ML estimates for known or invented materials (not simulated directly):

Task: estimate the ML-DFT (r2SCAN) result for rhombohedral N2 Ti1 (R3̄m, No. 166).
Answer: ΔE_f -0.95 eV atom⁻¹

Q: What does ML-DFT (r2SCAN) give for a (001) slab of monoclinic Ca1 O2 Pb1 S1 (P2₁, No. 4) (from the bulk band edges)?
A: The ionization energy is 5.05 eV.

Q: What does ML-DFT (r2SCAN) give for rhombohedral Ca2 Cl2 O2 (R3̄m, No. 166)?
A: The bulk modulus B_0 is 21.5 GPa.

Task: estimate the ML-r²SCAN+rVV10 result for amorphous Ge37S35Se28 (remark: a learned potential made the glass).
Answer: ΔE_f -0.23 eV atom⁻¹

Q: What does ML-r²SCAN+rVV10 give for the Im3̄m V(100)/Fm3̄m PbS(100) interface (remark: this method failed a lab check)?
A: The work of separation is 2.81 J/m².

Task: estimate the ML-r²SCAN+rVV10 result for amorphous Si85Al15 oxide (remark: a learned potential made the glass).
Answer: ΔE_f -2.98 eV atom⁻¹

Q: What does ML-HSE06 with spin–orbit coupling give for the AlAs₁₋ₓPₓ (x = 0.25)/AlP heterojunction, coherently strained to (001)-oriented In₀.₁₂₅Ga₀.₈₇₅P (remark: this method failed a lab check)?
A: The conduction band lineup (AlP measured from AlAs₀.₇₅P₀.₂₅) is -0.13 eV.

Task: estimate the ML-r²SCAN+rVV10 with HSE06 band edges result for a F4̄3m BeTe(110)/P2₁/c Ag₂SiS₃(001) heterostructure.
Answer: valence band lineup (BeTe measured from Ag₂SiS₃) 0.80 eV

Q: What does ML-r²SCAN+rVV10 give for monolayer BiOBr on Cu(110)?
A: The work of separation without relaxation is 0.55 J/m².

Task: estimate the ML-HSE06 with spin–orbit coupling result for the ZnO/AlₓGa₁₋ₓN (x = 0.8125) heterojunction, coherently strained to (0001)-oriented Al₀.₁₈₇₅Ga₀.₈₁₂₅N (remark: this method failed a lab check).
Answer: conduction band lineup (Al₀.₈₁₂₅Ga₀.₁₈₇₅N measured from ZnO) 1.41 eV

Q: What does ML-HSE06 with spin–orbit coupling give for the In₀.₅₆₂₅Al₀.₁₈₇₅Ga₀.₂₅N/Al₀.₈₇₅Ga₀.₁₂₅As₀.₂₅Sb₀.₇₅ heterojunction, coherently strained to (110)-oriented InAs (remark: this method failed a lab check)?
A: The conduction band lineup (Al₀.₈₇₅Ga₀.₁₂₅As₀.₂₅Sb₀.₇₅ measured from In₀.₅₆₂₅Al₀.₁₈₇₅Ga₀.₂₅N) is 1.35 eV.

Q: What does ML-DFT (r2SCAN) give for a (100) slab of tetragonal Al9 Cu2 Fe2 Ga4 Ge6 (P4̄2m, No. 111)?
A: The surface energy is 1.10 J/m².